Machine-learning estimates, not calculations

wurtzite ZnO (space group P63mc), As-Ca pair (AsZn–CaZn) / ML-predicted HSE06 / E_bind (isolated defects minus complex) for As_{Zn}^{+1} + Ca_{Zn}^{0} → (As_{Zn}-Ca_{Zn})^{+1}: 0.21 eV
4H-SiC, Al-Li pair (Al_{Si}–Li_{i}) / surrogate HSE06 / E_bind (isolated defects minus complex) for neutral defects: 3.74 eV
monoclinic HfO2 (space group P21/c), S-Fe pair (S_{O}–Fe_{i}) / estimated HSE06 / E_bind (isolated defects minus complex) for EF at the CBM: 0.66 eV
wurtzite AlN (space group P63mc), C-Sc pair (CAl–ScAl) / surrogate HSE06 / E_bind (isolated defects minus complex) for EF at the VBM: 0.47 eV